Q: What does ML-r²SCAN give for orthorhombic LuBiO$_{4}$ (Cmmm, orthorhombic)?
A: The estimated E$_{gap}$ is 0.42 eV.